ML-r²SCAN gives Au₁₂Rh₈Pd₄Ti₃ (Pmma) a max. plasma freq. of 4.02 eV. ML-r²SCAN gives Hf16Ti24Zn10Rh5 (R3) a max. plasma freq. of 1.84 eV. ML-r²SCAN predicts that Al₂ZnBa₂ (C2/m) has a max. plasma freq. of 2.90 eV. ML-r²SCAN predicts that AuIrNb₂Y₃ (Pnma) has a max. plasma freq. of 2.78 eV.